Estimated by a model fitted to DFT

Calculations on B_i migration in rutile GeO2 (q=+1) with ML-HSE06 yield a migration barrier of 1.54 eV.
With estimated r²SCAN, we obtain for B migration by the interstitial mechanism in ZrO2 in P42/nmc (tetragonal, charge +1) a migration barrier of 1.31 eV.
With ML-r²SCAN, we obtain for V_Si-mediated As_Si diffusion in 4H-SiC (q=-1) a migration barrier of 3.76 eV.
Calculations on S migration by the interstitial mechanism in ZnTe in F-43m (zinc-blende, charge +2) with surrogate HSE06 yield a migration barrier of 0.86 eV.